However they are worded, all statements below give machine-learned estimates of the named method's results, not calculations or measurements. Some random noise has been added.

Here the neutral-pair binding energy for the Se monovacancy as a nearest neighbour of an extra Pt atom between lattice sites in WSe2 (P63/mmc) is given by ML-predicted HSE06 as 3.2 eV.
At the ML-predicted r2SCAN level, the relaxed work of adhesion for NiAl(110)/WB(112) (α-MoB structure) with Cl at 0.55 monolayer coverage between film and substrate (remark: not checked against measurements) is about 0.29 J/m².
The ML-predicted HSE06 result for the interstitial-to-cluster binding energy of the Pt_i defect trapped by a vacancy with four Zn on neighbouring lattice sites in Si (remark: all defects neutral) is 2.1 eV.
In the case of an interface holding 7.9e14 atoms/cm² of Cr between Co(0001) and rock salt-type LiF(001) (remark: not checked against measurements), the relaxed work of separation (impurity left on the energetically preferred surface) from ML-predicted r2SCAN is 0.8 J/m2.
We report the ML-predicted HSE06 defect-pair binding energy for a single Re atom replacing Si immediately neighbouring a single Ag atom replacing Ge in SiGe (F-43m) (remark: all defects neutral) as 1.1 eV.
For a substitutional Be atom sitting between the TiCu film and the Si(001) surface (remark: an idealized interface), the segregation energy (best interface site versus semiconductor bulk, negative values favour pile-up) at the ML-predicted r2SCAN level of theory is -2.3 eV.
What does ML-predicted r2SCAN give for the interfacial work of separation of a film of Ca(111) on Al-ended 211 MAX-type Ti2AlC(0001) with Mg at 0.57 monolayer coverage at the interface (remark: not checked against measurements)? 1.4 J/m2.
The ML-predicted r2SCAN relaxed film-substrate work of separation for an overlayer of Mo(110) on LaAlO3(10-10) (rhombohedral perovskite structure) with H at a coverage of 1/4 ML at the buried interface (remark: not checked against measurements) is 0.9 J/m².
The ML-predicted HSE06 number for the neutral-state binding energy of an extra Pd atom between lattice sites immediately neighbouring Zr at an interstitial site in Cu2O (Pn-3m) is about 2.6 eV.
Modelling Cu(001) bonded to TaN-ended ε-Fe2N-type Ta2N(-12-11) with H at 4.9 atoms per nm² in between (remark: not checked against measurements) with ML-predicted r2SCAN, one finds that the work of separation (relaxed separated slabs minus the joined interface, per unit area, with the impurity on its preferred side) is 2.43 J/m2.
Based on ML-predicted r2SCAN, the bulk-to-interface transfer energy (dopant energy at the best interface site minus that in the semiconductor) for the Sb_Si substitutional defect at the buried interface of Zr5Pb3-covered Si(001) (remark: an idealized interface) is estimated at about -0.86 eV.
ML-predicted r2SCAN work of separation for a layer of Cr(110) on a substrate of MgO(110) (rock salt structure) with 0.17 ML of Mn sandwiched between them (remark: not checked against measurements): 2.6 J/m².
Checked the ML-predicted HSE06 defect binding energy (pair and separate parts all uncharged, positive means bound) for the 1NN complex of N at an interstitial site with a single Nb atom replacing Mg in rock-salt MgO and got about 5.8 eV.
For a single N interstitial at the interface that Ge(001) forms with amorphous Ti0.8Zr0.2O2 (remark: an idealized interface; a learned potential made the glass), we find the ML-predicted r2SCAN dopant segregation energy (positive if the dopant prefers the semiconductor interior to every interface site) to be -1.95 eV.
As for a complex of a single Sb atom replacing S and a single Zr interstitial at nearest-neighbour separation in MoS2 (P63/mmc) (remark: all defects neutral), the defect-pair binding energy with ML-predicted HSE06 comes out at 1.2 eV.
For the Mg-on-Ga substitution directly beside a single Cl atom replacing As in In0.5Ga0.5As, with In and Ga in alternate (001) planes (the real alloy is mostly random), the binding energy (cost of moving the two defects far apart, all species neutral) expected from ML-predicted HSE06 is 1.9 eV.
